Estimates, from a fitted model

# ML-estimated lattice constant c [Å]; ML-estimated heat of formation [eV/at.]; ML-estimated compression modulus [GPa]; ML-estimated Young's modulus [GPa]; ML-estimated melting temperature [K]
I4/mcm GdFe9Si4: 8.07 -0.36 166 230 1600
I4/mmm Mn(AgGe)2: 8.27 0.01 83 90 920
R-3m Nb3.6Co9.4: 16.06 -0.17 224 260 1600
P4/nmm Cd4O: 8.25 -0.37 56 51 700
P6_3/mmc PrCu9P2: 7.55 -0.31 119 140 1300
P6_3/mmc Co3O7La2: 9.99 -2.3 141 160 1800
R-3c Cs3NaCoF6: 12.77 -2.8 29.8 36 900
I4/mmm BaFe2As0.87P1.13: 12.59 -0.77 76 120 1600
P6_3/mmc Mo0.05W0.95FeN2: 11.52 -0.39 275 360 1900
P4_32_12 CsAlPHO5: 11.56 -2.6 42.2 72 1100
R-3m RbCoO2: 12.14 -1.5 68 80 1500
P6/mmm YbAu5: 4.818 -0.38 126 90 1500
R-3m LuMgFeO4: 17.68 -2.9 161 180 2000
P-31c Rb3DyBr6: 12.63 -2.1 12.8 16 990
P4/mmm CaGa5Co: 5.98 -0.37 80 120 1100
I4/mmm K(ZnS)2: 12.43 -1.1 39.2 54 1300